Surrogate-model predictions

formula & method & remark & work of separation [J/m²] \\
\hline
NiAl(110) on brookite-structured TiO2(110) & ML-estimated r2SCAN+rVV10 & this method failed a lab check: a work of adhesion's change between two substrates & 0.8 \\